Values estimated by a neural network for materials that may not exist:

Within ML-r2SCAN+U, La3ScInRh3W4Se24 (space group P21/c) (remark: without LO-TO splitting) is found to have a highest zone-center phonon frequency of 318 cm-1.